Estimates, from a fitted model

Columns: ML-estimated bandgap [eV]; ML-estimated enthalpy of formation [eV/atom]
KSbTe2 (C2/c, #15) is 0.62 -0.56
Mn0.49Zn0.51GeN2 is 2.64 -0.40
Ga0.98As0.95Hg0.02Te0.05 is 1.24 -0.39
Cs2SiPdBr10 is 1.55 -1.12
Ba2CaTe0.08Se0.92O6 is 3.72 -2.53
LaHP4O12 is 7.97 -2.62
Li2MnO6W is 2.29 -2.21
CeSeF is 2.07 -3.23
Ag2Mo3Se3O16 is 2.84 -1.32
Ca2PF is 2.19 -2.40
Cs2S0.7W0.3O4 is 4.91 -2.12
BaO0.04S0.96 is 3.68 -2.39
KSnP is 1.06 -0.46
Mo0.4W0.6S1.44Se0.56 is 1.86 -0.87
Ge0.02TePb0.98 is 0.30 -0.36
La3BTeO9 is 4.03 -3.02